Estimated by a model fitted to DFT

| crystal | space group | system | method | remark | result |
|---|---|---|---|---|---|
| α-quartz SiO2 | - | substitutional Lu on the Si site and P on the Si sublattice side by side | ML-estimated HSE06 | shallow levels aren't counted | +1/0 thermodynamic level (from VBM) 1.04 eV |
| rutile TiO2 | P42/mnm | one Be atom in place of a host Ti atom and Be occupying one Ti site on neighbouring sites | estimated HSE06 | - | reaction energy gain for Be_Ti(0) + Be_Ti(0) → Be_Ti–Be_Ti(0) 1.03 eV |
| wurtzite AlN | - | nearest-neighbour pair of one N atom in an interstitial position and Si substituting for N | ML-HSE06 | - | stabilization energy of the pair in Si_N(+1) + N_i(+1) → Si_N–N_i(+2) 3 eV |
| wurtzite GaN | - | first-neighbour pair formed by interstitial Mn and substitutional C on the Ga site | ML-predicted HSE06 | shallow levels aren't counted | +2/+1 charge-state transition energy above the VBM 2.16 eV |
| rhombohedral YOF | - | Lu interstitial [+1] | ML-estimated r2SCAN | - | rate-limiting migration barrier 1.77 eV |
| bulk 2H-MoS2 | - | nearest-neighbor pair of magnesium at a molybdenum site and a C_S substitution | surrogate HSE06 | shallow levels aren't counted | -2/-3 level, VBM-referenced 1.31 eV |
| beta-Ga2O3 | C2/m | nearest-neighbour pair of the Na_i defect and Ti substituting for Ga | ML-estimated HSE06 | - | binding energy (positive if they attract) (Ti_Ga(+1) + Na_i(+1) → Ti_Ga–Na_i(+2)) -0.35 eV |
| rock-salt MgO | - | Cl interstitial [-1] | ML-HSE06 | - | activation energy for migration 1.03 eV |
| c-Si | - | Sc atom occupying a Si site beside substitutional C on the Si sublattice | ML-estimated HSE06 | - | binding energy (attraction positive) for C_Si(0) + Sc_Si(0) → C_Si–Sc_Si(0) 0.91 eV |
| rutile GeO2 | - | single Cd atom replacing Ge as a nearest neighbour of Y substituting for Ge | ML-estimated HSE06 | - | stabilization energy of the pair in Cd_Ge(0) + Y_Ge(-1) → Cd_Ge–Y_Ge(-1) 0.58 eV |
| ZrSiO4 | I41/amd | nearest-neighbour pair of the Mg_Zr substitutional defect and a single N atom replacing O | ML-estimated HSE06 | - | binding energy for all-neutral constituents 2.87 eV |
| germanium | - | Te on Ge's site next to interstitial Cl | ML-HSE06 | shallow levels aren't counted | thermodynamic +3/+2 level above the valence band 0.07 eV |
| NiSi | Pnma | Al_Si bound to a nearest-neighbour Si vacancy, orthorhombic | surrogate r2SCAN | - | activation energy for migration 1.67 eV |
| beta-Si3N4 | P63/m | Sn substituting for Si adjacent to the Ge_Si substitutional defect | estimated HSE06 | shallow levels aren't counted | transition level for 0/-2 relative to the VBM 4.2 eV |
| ferroelectric orthorhombic HfO2 | - | extra Co atom between lattice sites next to one W atom in place of a host Hf atom | ML-HSE06 | - | energy gain upon W_Hf(-3) + Co_i(-1) → W_Hf–Co_i(-4) 1.09 eV |
| 4H-SiC | - | In substituting for C with a single F atom replacing C as its nearest neighbour | estimated HSE06 | - | fixed-charge binding energy for F_C(+1) + In_C(0) → F_C–In_C(+1) 2 eV |
| zinc-blende GaAs | F-43m | Hf on Ga's site next to interstitial Cl | surrogate HSE06 | - | binding energy (positive if they attract) (Hf_Ga(+1) + Cl_i(-1) → Hf_Ga–Cl_i(0)) 0.68 eV |
| ZnTe | F-43m | Fe on interstitial sites carrying total charge +2, zinc-blende | ML-estimated HSE06 | - | migration energy 0.61 eV |
| zinc-blende ZnSe | F-43m | first-neighbour pair formed by an extra Cu atom between lattice sites and one In atom in place of a host Zn atom | estimated HSE06 | - | binding energy in the neutral charge state 0.82 eV |
| CaF2 | Fm-3m | Ta migration by the vacancy mechanism, fluorite-type, on Ca's site, paired with a vacancy of Ca, charge +1 | ML-r2SCAN | - | hopping barrier for long-range diffusion 3.02 eV |
| HfSiO4 | I41/amd | substitutional Hf on the Si site with a single Cu interstitial as its nearest neighbour | ML-estimated HSE06 | shallow levels aren't counted | transition level above valence band (-1/-4) 7.02 eV |
| rhombohedral LaAlO3 | - | Zr on interstitial sites carrying total charge +2 | surrogate r2SCAN | - | migration energy 1.84 eV |
| α-Al2O3 | - | nearest-neighbor pair of interstitial chromium and indium replacing an aluminum atom | ML-estimated HSE06 | - | binding energy associated with In_Al(0) + Cr_i(+2) → In_Al–Cr_i(+2) 0.14 eV |
| zinc-blende InP | - | Mo on In's site next to interstitial Cl | ML-predicted HSE06 | shallow levels aren't counted | transition level above valence band (+1/0) 0.73 eV |
| bixbyite Sc2O3 | - | one Zr atom in place of a host Sc atom directly beside K at an interstitial site | ML-estimated HSE06 | - | binding energy (positive if they attract) (Zr_Sc(-1) + K_i(0) → Zr_Sc–K_i(-1)) 0.53 eV |
| C | Fd-3m | H atom at an interstitial site beside substitutional B on the C sublattice | surrogate HSE06 | - | complex binding energy for total charge -2 -1.33 eV |
| wurtzite ZnO | - | Si occupying one Zn site adjacent to Se at a site normally held by O | ML-predicted HSE06 | - | binding energy (Fermi level at the conduction band's bottom) -0.31 eV |
| rutile SnO2 | - | copper interstitial beside an oxygen vacancy | ML-HSE06 | shallow levels aren't counted | charge transition level (+4/+3) below the conduction band minimum 2.16 eV |
| bixbyite In2O3 | - | Be at a site normally held by In and one Al atom in place of a host In atom side by side | ML-predicted HSE06 | shallow levels aren't counted | ε(+1/0) − E_V 0.99 eV |
| CuAu-I ordered InGaAs2 | P-4m2 | 1NN complex of interstitial Cl with one O atom in an interstitial position, an ordered alloy | ML-predicted HSE06 | - | binding energy (positive if they attract) (between neutral defects) 0.48 eV |
| LiTaO3 | R3c | interstitial Sb atoms in charge state +3, rhombohedral | ML-estimated HSE06 | - | long-range migration barrier 1.99 eV |
| monoclinic ZrO2 | - | Ba_Zr-Sc_Zr pair | ML-predicted HSE06 | - | energy lowering upon pairing, Ba_Zr(-2) + Sc_Zr(-1) → Ba_Zr–Sc_Zr(-3) -0.16 eV |